C on N's site in InAl7N8 (Cm) was studied in ML-r2SCAN with HSE06 band edges (remark: further charges may be stable), where its E(+1/0) - E_VBM equals 0.72 eV.
A bromine atom occupying a selenium lattice site in zirconium triselenide (P2_1/m) was studied in ML-DD-RSH-CAM (remark: further charges may be stable), where its E(+1/0) - E_VBM equals 1.06 eV.
Within ML-DFT-HSE06, O vacancy in CsNbTeO6 (Ima2) (remark: further charges may be stable) is found to have an E(+1/0) - E_VBM of 2.45 eV.
Within ML-r2SCAN with HSE06 band edges, a vacancy on the yttrium sublattice in Y6TeO12 (R-3) (remark: further charges may be stable) is found to have an E(+1/0) - E_VBM of 1.49 eV.
Se on Zr's site in Ag3Sc3ZrSe8 (R-3m) was studied in ML-r2SCAN with HSE06 band edges (remark: further charges may be stable), where its E(+1/0) - E_VBM equals 0.05 eV.
A vacancy on the oxygen sublattice in ZrTi2O6 (C2/m) was studied in ML-r2SCAN with HSE06 band edges (remark: further charges may be stable), where its E(+1/0) - E_VBM equals 4.02 eV.
A silicon atom occupying a gallium lattice site in MgGa2HfN4 (I-42m) was studied in ML-r2SCAN with HSE06 band edges (remark: further charges may be stable), where its E(+1/0) - E_VBM equals 3.56 eV.
Within ML-r2SCAN+rVV10 with HSE06 band edges, Te on Y's site in Y2Te3 (R-3) (remark: further charges may be stable) is found to have an E(+1/0) - E_VBM of 0.45 eV.
Sulfur on the oxygen site in SnOS (P2_13) was studied in ML-r2SCAN with HSE06 band edges (remark: further charges may be stable), where its E(+1/0) - E_VBM equals 0.61 eV.
Within ML-r2SCAN with HSE06 band edges, magnesium on the phosphorus site in Mg3Ga2P4 (I-42m) (remark: further charges may be stable) is found to have an E(+1/0) - E_VBM of 1.21 eV.
A sulfur atom occupying an oxygen lattice site in strontium selenite (P2_1/m) was studied in ML-r2SCAN with HSE06 band edges (remark: further charges may be stable), where its E(+1/0) - E_VBM equals 1.49 eV.
An antimony atom occupying a tin lattice site in Pt2SnS6 (C2/m) was studied in ML-DD-RSH-CAM (remark: further charges may be stable), where its E(+1/0) - E_VBM equals 1.48 eV.